compound, method, remark, WF_eff [eV]
HfRu on top of amorphous Al₂O₃, ML-DFT-r2SCAN, a learned potential made the glass; this method failed a lab check, 3.80
Ti3Re on amorphous HfO2, ML-DFT-r2SCAN, a learned potential made the glass; this method failed a lab check, 3.55
largely disordered IrAg on top of amorphous HfO₂, ML-DFT-r2SCAN, a learned potential made the glass; this method failed a lab check, 4.50
ScTa on top of amorphous Al₂O₃, ML-DFT-r2SCAN, a learned potential made the glass; this method failed a lab check, 3.46
crystalline V₃ZrC₄ on top of amorphous SiO₂, ML-DFT-r2SCAN, a learned potential made the glass; this method failed a lab check, 4.20
largely disordered SrZr on top of amorphous Al₂O₃, ML-DFT-r2SCAN, a learned potential made the glass; this method failed a lab check, 3.18
"Au₃Ca on top of amorphous Al₂O₃, with 4.5 interfacial O atoms per nm²", ML-DFT-r2SCAN, a learned potential made the glass; this method failed a lab check, 4.88
crystalline Ta₃HfC₄ on top of amorphous Al₂O₃, ML-DFT-r2SCAN, a learned potential made the glass; this method failed a lab check, 3.79
Ga3Y on amorphous Al2O3, ML-DFT-r2SCAN, a learned potential made the glass; this method failed a lab check, 3.62
crystalline LuNbN₂ on top of amorphous HfO₂, ML-DFT-r2SCAN, a learned potential made the glass; this method failed a lab check, 3.58
crystalline Tl3Zr on amorphous Al2O3, ML-DFT-r2SCAN, a learned potential made the glass; this method failed a lab check, 3.75
largely disordered Pt3Hf on amorphous Al2O3, ML-DFT-r2SCAN, a learned potential made the glass; this method failed a lab check, 4.63
"MgRe on top of amorphous Al₂O₃, with 7 interfacial O atoms per nm²", ML-DFT-r2SCAN, a learned potential made the glass; this method failed a lab check, 3.50
Co₃Mo on top of amorphous Al₂O₃, ML-DFT-r2SCAN, a learned potential made the glass; this method failed a lab check, 4.33
IrPt on top of amorphous SiO₂, ML-DFT-r2SCAN, a learned potential made the glass; this method failed a lab check, 5.08
crystalline IrC on amorphous HfO2, ML-DFT-r2SCAN, a learned potential made the glass; this method failed a lab check, 4.65
"LaTi on top of amorphous Al₂O₃, with 4.5 interfacial O atoms per nm²", ML-DFT-r2SCAN, a learned potential made the glass; this method failed a lab check, 3.14
crystalline W₃NiN₄ on top of amorphous Al₂O₃, ML-DFT-r2SCAN, a learned potential made the glass; this method failed a lab check, 4.87
Ag₃Ca on top of amorphous HfO₂, ML-DFT-r2SCAN, a learned potential made the glass; this method failed a lab check, 3.40
W₃Rh on top of amorphous Al₂O₃, ML-DFT-r2SCAN, a learned potential made the glass; this method failed a lab check, 4.26
crystalline ZrC on top of amorphous Al₂O₃, ML-DFT-r2SCAN, a learned potential made the glass; this method failed a lab check, 4.32
crystalline TaW on amorphous ZrO2 with 2 O/nm² between them, ML-DFT-r2SCAN, a learned potential made the glass; this method failed a lab check, 3.86
"crystalline Mo₃ZrN₄ on top of amorphous ZrO₂, with 4.5 interfacial O atoms per nm²", ML-DFT-r2SCAN, a learned potential made the glass; this method failed a lab check, 4.72